Estimated by a model fitted to DFT

W on Ga's site next to interstitial K in zinc-blende GaSb in F-43m was studied in ML-predicted DFT-HSE06, where its binding energy (positive if they attract) (W_Ga(+1) + K_i(+1) → W_Ga–K_i(+2)) equals -0.07 eV.

A F–K defect pair (F_O–K_i) in rutile germania was studied in surrogate DFT-HSE06, where its binding energy (positive if they attract) (F_O(+1) + K_i(+1) + 2 e⁻ → F_O–K_i(0)) equals -0.07 eV.

O on Te's site next to a vacancy of Zn in ZnTe in F-43m was studied in ML-DFT-HSE06, where its binding energy (positive if they attract) (O_Te(0) + v_Zn(0) → O_Te–v_Zn(0)) equals 0.47 eV.

Within estimated DFT-HSE06, a vacancy–Na defect pair (V_Si–Na_i) in 4H-silicon carbide in P63mc is found to have a binding energy (positive if they attract) (Fermi level at the conduction band's bottom) of 3.96 eV.